These calculated values have been blurred a little, so none is exact

crystal  space group  system  method  remark  result
low quartz (SiO2)  -  Ge occupying one Si site immediately neighbouring a single O interstitial  approximate HSE06  -  thermodynamic charge transition level (-1/-2) from the valence band 4.52 eV
B4 ZnO  -  Zn vacancy  approximate HSE06  -  thermodynamic -1/-2 level above the valence band 1.71 eV
wurtzite GaN  -  vacancy left by a missing N atom paired with a single Al atom replacing Ga at nearest-neighbour distance  approximate HSE06  -  E(+3/+1) − E_VBM 0.49 eV
zinc-blende InP  F-43m  C at a P site paired with Zn at an In site  approximate HSE06  C_P–Zn_In(+2) can rearrange into a lower defect; the host may rearrange around C_P–Zn_In(+2)  transition level above valence band (+2/-1) -0.23 eV
4H-SiC  -  nearest-neighbor pair of Sc in place of one Si atom and a Mg_Si substitution  approximate HSE06  -  0/-1 charge-state transition energy above the VBM 0.7 eV
diamond (C)  -  O at a C site beside Ge substituting for C  approximate HSE06  -  transition level above valence band (-1/-2) 4.55 eV
sapphire (Al2O3)  -  C in place of one O atom next to F replacing an O atom  approximate HSE06  -  +2/+1 level relative to the VBM 2.36 eV
β-Ga2O3  -  complex of C on the O site and Mg replacing a Ga atom  approximate HSE06  the host may rearrange around C_O–Mg_Ga(+1)  transition level above valence band (+1/0) 3.35 eV